| Formula | Space group | Theory | Formation enthalpy [eV atom⁻¹] |
|---|---|---|---|
| CoGdZrO5 | Pbca | ML-r2SCAN+U | -3.00 |
| Mg32TeSe25S6 | P3m1, no. 156 | ML-r2SCAN | -1.48 |
| Ag18Sc5AuSe18 | P1, no. 1 | ML-r2SCAN+rVV10 | -0.60 |
| ScAlF6 | P-62m, no. 189 | ML-r2SCAN+D4 | -3.92 |